AlAgSe<sub>2</sub> [No. 122], V<sub>Ag</sub> defect by ML-HSE06 (remark: further charges may be stable) → trap level E<sub>t</sub> − E<sub>v</sub> (0/1-) 0.10 eV
Mo<sub>2</sub>SmRbO<sub>8</sub> [No. 60], N<sub>O</sub> defect by ML-r2SCAN with HSE06 band edges (remark: further charges may be stable; 4f levels left out) → trap level E<sub>t</sub> − E<sub>v</sub> (0/1-) 2.26 eV
C<sub>23</sub>H<sub>45</sub>N<sub>3</sub>O<sub>3</sub> [No. 1], V<sub>C</sub> defect by ML-r2SCAN+rVV10 with HSE06 band edges (remark: further charges may be stable) → trap level E<sub>t</sub> − E<sub>v</sub> (0/1-) 4.72 eV
SrOHI [No. 62], V<sub>H</sub> defect by ML-r2SCAN with HSE06 band edges (remark: further charges may be stable) → trap level E<sub>t</sub> − E<sub>v</sub> (0/1-) 1.72 eV
Cs<sub>3</sub>SbF<sub>8</sub> [No. 186], V<sub>F</sub> defect by ML-HSE06 (remark: further charges may be stable) → trap level E<sub>t</sub> − E<sub>v</sub> (0/1-) 4.18 eV
CdLiPS<sub>4</sub> [No. 82], Mo<sub>S</sub> defect by ML-r2SCAN+rVV10 with HSE06 band edges (remark: further charges may be stable) → trap level E<sub>t</sub> − E<sub>v</sub> (0/1-) 2.60 eV
InAlN2 [Pmc21], Mg on In's site by ML-HSE06 (remark: further charges may be stable) → trap level E<sub>t</sub> − E<sub>v</sub> (0/1-) 0.37 eV
W<sub>2</sub>OS<sub>3</sub> [No. 6], Br<sub>S</sub> defect by ML-r2SCAN+rVV10 with HSE06 band edges (remark: further charges may be stable) → trap level E<sub>t</sub> − E<sub>v</sub> (0/1-) 1.53 eV
TaBaF₇ [Pa3̄, cubic], substitutional hafnium on the tantalum site by ML-r2SCAN with HSE06 band edges (remark: further charges may be stable) → trap level E<sub>t</sub> − E<sub>v</sub> (0/1-) 2.35 eV
K₈ZnAs₃ClO₂₁ [P-1, No. 2], K vacancy by ML-r2SCAN with HSE06 band edges (remark: further charges may be stable) → trap level E<sub>t</sub> − E<sub>v</sub> (0/1-) 1.70 eV
Na<sub>3</sub>PSe<sub>3</sub>S [No. 161], N<sub>S</sub> defect by ML-HSE06 (remark: further charges may be stable) → trap level E<sub>t</sub> − E<sub>v</sub> (0/1-) 0.86 eV
moskvinite YNa<sub>2</sub>KSi<sub>6</sub>O<sub>15</sub>, Al<sub>Si</sub> defect by ML-r2SCAN with HSE06 band edges (remark: further charges may be stable) → trap level E<sub>t</sub> − E<sub>v</sub> (0/1-) 1.62 eV
WSe<sub>2</sub> [No. 194], C<sub>Se</sub> defect by ML-r²SCAN (remark: further charges may be stable) → trap level E<sub>t</sub> − E<sub>v</sub> (0/1-) 0.51 eV
GaBO<sub>3</sub> [No. 167], Cu<sub>Ga</sub> defect by ML-DD-RSH-CAM (remark: further charges may be stable) → trap level E<sub>t</sub> − E<sub>v</sub> (0/1-) 3.58 eV
PbHgP<sub>14</sub> [No. 62], O<sub>P</sub> defect by ML-r2SCAN with HSE06 band edges (remark: further charges may be stable) → trap level E<sub>t</sub> − E<sub>v</sub> (0/1-) 1.35 eV
SnCdCu<sub>2</sub>TeSe<sub>3</sub> [No. 8], Y<sub>Se</sub> defect by ML-r2SCAN+rVV10 with HSE06 band edges (remark: further charges may be stable) → trap level E<sub>t</sub> − E<sub>v</sub> (0/1-) 0.49 eV
ordered Mg<sub>0.25</sub>Cd<sub>0.75</sub>Te [No. 215], Li<sub>Cd</sub> defect by ML-HSE06 (remark: further charges may be stable) → trap level E<sub>t</sub> − E<sub>v</sub> (0/1-) 0.11 eV
MgZn7Se8 [F-43m], F on Se's site by ML-HSE06 (remark: further charges may be stable) → trap level E<sub>t</sub> − E<sub>v</sub> (0/1-) 2.19 eV
TaRb<sub>3</sub>F<sub>8</sub> [No. 186], Se<sub>F</sub> defect by ML-r2SCAN with HSE06 band edges (remark: further charges may be stable) → trap level E<sub>t</sub> − E<sub>v</sub> (0/1-) 3.74 eV
ordered KGaSe<sub>0.5</sub>S<sub>0.5</sub> [No. 14], V<sub>K</sub> defect by ML-r2SCAN+rVV10 with HSE06 band edges (remark: further charges may be stable) → trap level E<sub>t</sub> − E<sub>v</sub> (0/1-) 0.19 eV
HgZnTe2 [I-42d], Te on Hg's site by ML-HSE06 (remark: further charges may be stable) → trap level E<sub>t</sub> − E<sub>v</sub> (0/1-) 1.08 eV
BiCuS2 [Pnma], N on S's site by ML-HSE06 (remark: further charges may be stable) → trap level E<sub>t</sub> − E<sub>v</sub> (0/1-) 0.06 eV
double perovskite PtZnLa<sub>2</sub>O<sub>6</sub>, Al<sub>Zn</sub> defect by ML-DD-RSH-CAM (remark: further charges may be stable) → trap level E<sub>t</sub> − E<sub>v</sub> (0/1-) 3.22 eV
ThSiO4 [I41/a], Si on Th's site by ML-HSE06 (remark: further charges may be stable) → trap level E<sub>t</sub> − E<sub>v</sub> (0/1-) 4.76 eV
Ba3InSe4Br [I4/mcm], Mg on In's site by ML-DD-RSH-CAM (remark: further charges may be stable) → trap level E<sub>t</sub> − E<sub>v</sub> (0/1-) 0.80 eV
BeAg₂SiSe₄ [I4̄, tetragonal], substitutional phosphorus on the silicon site by ML-r2SCAN with HSE06 band edges (remark: further charges may be stable) → trap level E<sub>t</sub> − E<sub>v</sub> (0/1-) 1.76 eV
SnZnAg<sub>2</sub>Te<sub>4</sub> [No. 82], Ag<sub>Zn</sub> defect by ML-r2SCAN with HSE06 band edges (remark: further charges may be stable) → trap level E<sub>t</sub> − E<sub>v</sub> (0/1-) 0.03 eV
AlScTeO<sub>6</sub> [No. 163], Hf<sub>Al</sub> defect by ML-r2SCAN with HSE06 band edges (remark: further charges may be stable) → trap level E<sub>t</sub> − E<sub>v</sub> (0/1-) 4.33 eV
BaSeO4 [Pnma], Cl on O's site by ML-HSE06 (remark: further charges may be stable) → trap level E<sub>t</sub> − E<sub>v</sub> (0/1-) 3.03 eV
SnCs<sub>2</sub>O<sub>2</sub> [No. 71], P<sub>O</sub> defect by ML-HSE06 (remark: further charges may be stable) → trap level E<sub>t</sub> − E<sub>v</sub> (0/1-) 1.26 eV
ZnAs [No. 61], C<sub>As</sub> defect by ML-HSE06 (remark: further charges may be stable) → trap level E<sub>t</sub> − E<sub>v</sub> (0/1-) 0.00 eV
GaSiSe<sub>3</sub> [No. 162], As<sub>Se</sub> defect by ML-HSE06 (remark: further charges may be stable) → trap level E<sub>t</sub> − E<sub>v</sub> (0/1-) 0.70 eV